Machine-learning estimates, not calculations

When interstitial As (As(i)) diffusion in hexagonal CSi (P63mc) (4H, charge state -1) is calculated with surrogate DFT-r2SCAN, the migration barrier is 1.89 eV.